We used a machine-learned model to estimate what the named method would give for every value below; these are not calculations or measurements. Some random noise has been added.

Modelling a complex of substitutional Se and an interstitial Fe atom in Ge with ML-estimated hybrid DFT (HSE06), one finds that the complex binding energy (positive = bound) for neutral defects is 1.2 eV.
Turning to α-germanium containing Cr at an interstitial site attached to a monovacancy with three Ga substituted in its first shell, the ML-estimated hybrid DFT (HSE06) interstitial binding energy (relative to the existing neutral cluster and a distant neutral interstitial, positive if bound) amounts to about 2.2 eV.
Q: What is the ML-estimated hybrid DFT (HSE06) incremental binding energy (separate cluster and interstitial minus the combined complex, all neutral) for a single Pd interstitial bound to a vacancy whose nearest neighbours include two Sn in Si? A: 2.8 eV.
Evaluating the complex binding energy (neutral pair from neutral constituents, positive means attraction) for As on Ge's site next to interstitial Na in diamond-cubic Ge (Fd-3m) with ML-estimated hybrid DFT (HSE06) gives 0.2 eV.
If ML-estimated hybrid DFT (HSE06) is used for a vacancy with one Si and three Ga on neighbouring lattice sites in diamond-cubic Ge (Fd-3m) (remark: all defects neutral), the resulting overall binding energy is about 1.53 eV.
We consider a complex of one vacancy and one Zn and one N on adjoining lattice sites in diamond-cubic germanium (remark: all defects neutral), for which the ML-estimated hybrid DFT (HSE06) total vacancy-dopant binding energy is about 2.55 eV.
According to ML-estimated hybrid DFT (HSE06), the binding energy (positive if they attract) (between neutral defects) for Mg on Ge's site next to Ta on Si's site in zinc-blende SiGe (F-43m, an ordered alloy) equals about 2.6 eV.
